Predictions of a model fitted to DFT for materials that may not exist:

ML-r2SCAN+U run on VNbO4 [I4_1md, No. 109], paired Nb-on-V and V-on-Nb antisites, charge: 0 finished: energy to exchange two nearby atoms = 0.09 eV
ML-r2SCAN run on TiPtAuAl [F-43m], (110) surface finished: work function = 4.49 eV
ML-HSE06 + SOC run on In0.4375Ga0.5625As0.9375Sb0.0625/Al0.0625Ga0.9375As0.375Sb0.625 on InP(110) (remark: this method failed a lab check) finished: hole barrier from the first layer into the second = -0.41 eV
ML-r2SCAN run on Mg2GaVN4 [Pbca] finished: bulk modulus = 148 GPa
ML-PBEsol run on Ti9Fe3SiPtRh6 [P1, No. 1] finished: shear modulus = 70 GPa
ML-r2SCAN with HSE06 band edges run on CuS2/AlSb(001) interface (remark: this method failed a lab check) finished: electron barrier = 0.94 eV
ML-r2SCAN+rVV10 run on Fe4InTe8 [F-43m, No. 216] finished: plasma frequency = 1.68 eV
ML-HSE06 run on CsCaGeAs2 [P-1], (010) surface, from the bulk band edges finished: ionization potential = 2.79 eV
ML-r2SCAN run on largely disordered AuTi/amorphous ZrO2 (remark: a learned potential made the glass; this method failed a lab check) finished: effective work function = 3.81 eV
ML-r2SCAN+rVV10 with HSE06 band edges run on CrO2(100)/PtGeSe(010) (remark: this method failed a lab check) finished: electron barrier = 0.70 eV
ML-r2SCAN run on Ge13Te12Se75 glass (remark: a learned potential made the glass) finished: static dielectric constant = 10.7
ML-r2SCAN+rVV10 run on MnIr(110)/TaNi2(001), lattice match 2 (remark: this method failed a lab check) finished: work of separation = 4.88 J/m²
ML-r2SCAN run on amorphous Si90Ta10 oxynitride with 69% N (remark: a learned potential made the glass) finished: static dielectric constant = 8.5
ML-r2SCAN with HSE06 band edges run on La2Ba2O5 [Ima2, No. 46], native Ba interstitial, at the chemical potential limit most favorable to the defect (remark: further charges may be stable) finished: formation energy with Fermi level in mid gap = 0.19 eV
ML-r2SCAN run on Zn [Fm-3m], dilute Mo solute finished: heat of solution from its element = 1.16 eV
ML-r2SCAN+rVV10 run on Ta3B2(100)/Si(111) (remark: this method failed a lab check) finished: work of separation = 3.95 J/m²
ML-r2SCAN run on NbMoSi4 [C2/m] finished: formation energy = -0.43 eV/atom
an ML model of a dielectric-dependent hybrid + SOC run on β-Ga2O3/β-Ga0.75Al1.25O3, strained to β-AlIn0.25Ga0.75O3 (010) (remark: this method failed a lab check) finished: electron barrier from the first layer into the second = 1.32 eV
ML-r2SCAN+rVV10 run on (B2O3)0.46(SiO2)0.336(TiO2)0.204 glass (remark: a learned potential made the glass) finished: Young's modulus = 37.9 GPa
ML-r2SCAN run on K7PbBi2Co15O30 [R32] finished: formation energy = -1.39 eV/atom
ML-r2SCAN, quasi-harmonic to first order run on FeKFr2F6 [Fm-3m, No. 225] finished: mean linear thermal expansion at 300 K by r2SCAN = 27.5 10⁻⁶/K
ML-HSE06 run on ZrO2 [Pca2_1, No. 29], substitutional F on the O site (remark: further charges may be stable) finished: transition level above valence band (+1/0) = 5.08 eV
ML-r2SCAN+rVV10 run on EuCs9Te6 [I4/m, No. 87] finished: formation energy = -1.29 eV/atom
ML-r2SCAN run on Ra2SrBi6Ta6O27 [Immm], (010) surface finished: surface energy = 0.92 J/m2